Estimates for ideal, clean interfaces

We ran ML-predicted r2SCAN+rVV10 on a LaSn₃(111)/Ca₃SiO(110) stack (remark: this method failed a lab check: work of separation) and found that its work of separation is 1.24 J/m².
When a TiN(100)/cubic BN(100) stack is calculated with ML-predicted r2SCAN+rVV10 (remark: this method failed a lab check: work of separation), the work of separation is 2.01 J/m².
We ran ML-predicted r2SCAN+rVV10 on an YB₆(110)/NiB(111) stack and found that its work of separation is 2.61 J/m².
We ran ML-predicted r2SCAN+rVV10 on Ga(010) on B-ended ScB2(11−21) (aluminium diboride structure) (remark: this method has passed no lab check, and failed one on pairs that react) and found that its work of separation is 2.5 J/m².
We ran ML-predicted r2SCAN+rVV10 on a NdCd(100)/Zr₃AlN(021) stack and found that its work of separation is 2.67 J/m².
We ran ML-predicted r2SCAN+rVV10 on Pm-3m YZn(100) on P4/mbm RbAlF4(001) (remark: this method failed a lab check: work of separation) and found that its work of separation is 0.22 J/m².
When orthorhombic perovskite-structured CaTiO₃(001) with a Ti(0001) overlayer is calculated with ML-predicted r2SCAN+rVV10 (remark: this method failed a lab check: a work of adhesion's change between two substrates), the work of separation is 2.83 J/m².
We ran ML-predicted r2SCAN+rVV10 on a Sb₂Te(0001)/K(100) stack and found that its work of separation is 0.87 J/m².
When a Nb₃B₄(101)/PtSe₂(0001) stack is calculated with ML-predicted r2SCAN+rVV10, the work of separation is 1.78 J/m².
We ran ML-predicted r2SCAN+rVV10 on a CuMnAs(100)/Ru₅Si₃(100) stack and found that its work of separation is 3.29 J/m².
When an InTe(110)/RbBr(100) stack is calculated with ML-predicted r2SCAN+rVV10 (remark: this method failed a lab check: work of separation), the work of separation is 0.22 J/m².
We ran ML-predicted r2SCAN+rVV10 on a Co₂Al₉(101)/PdTe(0001) stack and found that its work of separation is 2.96 J/m².
When P63mc CdBr2(0001) [4H polytype] on Fm-3m HfO2(111) is calculated with ML-predicted r2SCAN+rVV10, the work of separation is 0.24 J/m².
When P63/mmc WSe2(0001) on Pnma Ca3SiO(110) is calculated with ML-predicted r2SCAN+rVV10, the work of separation is 0.56 J/m².
We ran ML-predicted r2SCAN+rVV10 on a TaN(11-20) (P-62m)/Ni₃P(100) stack and found that its work of separation is 2.35 J/m².
When an IrSi(011)/MgPdF₆(01-12) stack is calculated with ML-predicted r2SCAN+rVV10 (remark: this method failed a lab check: work of separation), the work of separation is 2.52 J/m².
We ran ML-predicted r2SCAN+rVV10 on a Fe₄N(100)/NiSi(001) stack and found that its work of separation is 4.12 J/m².
We ran ML-predicted r2SCAN+rVV10 on a TaTe₄(100)/Zr₃AlN(021) stack and found that its work of separation is 1.85 J/m².
We ran ML-predicted r2SCAN+rVV10 on a LaSF(101)/cubic C(100) stack and found that its work of separation is 1.61 J/m².
When a Li(100)/Ta₂Ni(110) stack is calculated with ML-predicted r2SCAN+rVV10, the work of separation is 2.46 J/m².
We ran ML-predicted r2SCAN+rVV10 on a Cd(10-10)/NbSe₂(0001) stack and found that its work of separation is 0.85 J/m².
When a TiSb₂(101)/CaTe(100) stack is calculated with ML-predicted r2SCAN+rVV10 (remark: this method failed a lab check: work of separation), the work of separation is 0.67 J/m².
We ran ML-predicted r2SCAN+rVV10 on Pnma TiSi(210) on Pm-3m MgAu(100) and found that its work of separation is 2.08 J/m².
When Pm-3m LaSn3(110) on Pnma Pd3B(001) is calculated with ML-predicted r2SCAN+rVV10, the work of separation is 2.25 J/m².
When a CuAl₂(110)/NbB₂(0001) stack is calculated with ML-predicted r2SCAN+rVV10, the work of separation is 4.09 J/m².
We ran ML-predicted r2SCAN+rVV10 on a Ta(100)/TiW(111) [bcc (111)] stack and found that its work of separation is 4.8 J/m².
We ran ML-predicted r2SCAN+rVV10 on P63/mmc Ti2GaC(0001) on I4/mcm V5Si3(101) and found that its work of separation is 4.34 J/m².
When a LaOS(110)/Cs₂HgO₂(110) stack is calculated with ML-predicted r2SCAN+rVV10, the work of separation is 0.69 J/m².
We ran ML-predicted r2SCAN+rVV10 on a Ru₂Si(010)/Nb₅Te₄(100) stack and found that its work of separation is 1.21 J/m².
We ran ML-predicted r2SCAN+rVV10 on anti-rutile-structured Ti₂N(111) with a CoAl(110) overlayer (remark: this method has passed no lab check, and failed one on pairs that react) and found that its work of separation is 3.11 J/m².
When a SrAg₅(0001)/BaNb₄O₆(001) stack is calculated with ML-predicted r2SCAN+rVV10, the work of separation is 1.27 J/m².
We ran ML-predicted r2SCAN+rVV10 on an InN(10-10)/MnTiO₃(01-12) stack and found that its work of separation is 1.41 J/m².